Rough figures, taken from calculations and perturbed at random

- θ-Al2O3 [C2/m], magnesium in place of one aluminum atom next to a vacant aluminum site: approximate HSE06 (remark: Mg_Al–v_Al(+2) can rearrange into a lower defect; the host may rearrange around Mg_Al–v_Al(+2); Mg_Al–v_Al can rearrange into a lower defect; the host may rearrange around v_Al(+1)) energy released by the reaction Mg_Al(+1) + v_Al(+1) → Mg_Al–v_Al(+2) 0.77 eV
- 3C-SiC [F-43m], aluminum atom occupying a silicon site paired with oxygen at a carbon site: approximate HSE06 binding energy (positive if they attract) (Al_Si(-1) + O_C(+2) → Al_Si–O_C(+1)) 1.73 eV
- monoclinic HfO2, 1NN complex of an empty O lattice site with Sc occupying one Hf site: approximate HSE06 energy lowering upon pairing, Sc_Hf(-1) + v_O(+1) → Sc_Hf–v_O(0) 0.79 eV